Q: What does ML-r2SCAN+rVV10 shifted to the HSE06 gap give for Pb6I13Br9Cl in P2_1?
A: The lowest photon energy with direct absorption coefficient α_dir ≥ 10 μm⁻¹ is 1.58 eV.